Surrogate-model predictions

| Crystal | Method | Remark | Work of separation [J/m²] |
|---|---|---|---|
| C2/m MgMoO4(110) on I4/mcm KInTe2(110) | ML-predicted r2SCAN+rVV10 | - | 0.41 |
| I4/mcm TlInSe₂(211) with a P6₃/mmc Cd(0001) overlayer | ML-predicted r2SCAN+rVV10 | this method failed a lab check: work of separation | 0.58 |
| P63/mmc V2AlC(0001) on Fm-3m SrTe(100) | ML-predicted r2SCAN+rVV10 | this method failed a lab check: work of separation | 1.31 |
| I-4 Ni3P(110) on Pm-3m SrTiO3(100) | ML-predicted r2SCAN+rVV10 | this method failed a lab check: work of separation | 1.29 |
| Immm Ti3B4(001) on F-43m AlP(110) | ML-predicted r2SCAN+rVV10 | this method failed a lab check: work of separation | 2.15 |
| I4/mcm Hf₂Ge(112) with a Pmmn Cu₃Sn(100) overlayer | ML-predicted r2SCAN+rVV10 | - | 2.88 |
| P63/mmc Ti(10-10) on Fm-3m PbF2(111) | ML-predicted r2SCAN+rVV10 | this method failed a lab check: work of separation | 2.56 |
| Fm3̄m ZrC(100) with a Cmcm ScGe₂(021) overlayer | ML-predicted r2SCAN+rVV10 | - | 2.08 |
| Ag(001) on MgGa2O4(001) (spinel structure) | ML-predicted r2SCAN+rVV10 | this method failed a lab check: a work of adhesion's change between two substrates | 0.82 |
| Sb(0001)/TiAl-ended Ti₃AlC(001) (antiperovskite type) | ML-predicted r2SCAN+rVV10 | this method has passed no lab check, and failed one on pairs that react | 1.27 |
| Bi(0001)/Ti-ended Ti₂AlC(0001) (211 MAX type) | ML-predicted r2SCAN+rVV10 | this method has passed no lab check, and failed one on pairs that react | 2.24 |
| Cmcm Pd₃S(001) with an Im3̄m Nb(110) overlayer | ML-predicted r2SCAN+rVV10 | - | 3.84 |